Estimated by a model fitted to DFT

With ML-estimated HSE06, we obtain for Pt on Si's site next to interstitial Si in diamond cubic Si (Fd-3m) (remark: shallow levels aren't counted) a transition level below conduction band (+1/0) of 0.72 eV.
With ML-estimated HSE06, we obtain for Ge on Zn's site next to Sn on Zn's site in wurtzite ZnO (P63mc) a binding energy (positive if they attract) (Ge_Zn(0) + Sn_Zn(+1) → Ge_Zn–Sn_Zn(+1)) of 0.26 eV.
Calculations on a Mn–Ga defect pair (Mn_Ga–Ga_i) in CuAu-I ordered GaInAs2 (P-4m2) (ordered mixed crystal) with surrogate HSE06 (remark: shallow levels aren't counted) yield a transition level above valence band (+2/0) of 0.55 eV.
With ML-estimated HSE06, we obtain for a B–B defect pair (B_Ca–B_Ca) in CaF2 (Fm-3m) (remark: shallow levels aren't counted) a transition level above valence band (+3/+2) of 0.67 eV.